Estimates, from a fitted model

Columns: ML-estimated refractive index n; ML-estimated θ_D [K]
Ni0.98Fe0.01Sn0.2425Ti0.7275Sc0.04B2O6: 2.03 656
Mo3Mn2Na2O12: 1.89 349
TlCOF3: 1.57 166
Cr2FeS3.97Cl0.03: 3.24 375
La3P2S2N5: 2.44 394
LaSiSbO6 (P312): 1.85 494
ZnTmAsO: 3.19 294
Ce2Ba2Si2C2O13: 1.71 392
NH4MnCl3: 1.66 271
AsF3 (arsenic trifluoride) (P212121): 1.47 181
BaCl2O6 (P21/c): 1.58 235
SiSeS4: 2.21 200
SbCl2O2H6: 1.72 218
Co2YbLi2K4F15: 1.45 346
YBrO: 1.98 261
Cs2Zr0.8Hf0.2Br6: 1.84 126